Machine-learning estimates, not calculations

Calculations on a nearest-neighbor pair of substitutional titanium on the gallium sublattice and substitutional gallium on the arsenic sublattice in zinc-blende GaAs [F-43m] with ML-estimated HSE06 (remark: shallow levels aren't counted) yield a thermodynamic +1/0 level above the valence band of 0.13 eV.
Calculations on the first-neighbour pair formed by the Li_i defect and N substituting for Al in wurtzite AlN with ML-estimated HSE06 (remark: shallow levels aren't counted) yield a ε(+1/0) above the valence band maximum of 2.32 eV.